| Formula | Symmetry | Method | Estimated band gap [eV] |
|---|---|---|---|
| AuScNi2 intermetallic | R3m | ML-HSE | 0.00 |
| bismuth strontium fluoride BiSrF5 | C2/c | ML-HSE | 6.18 |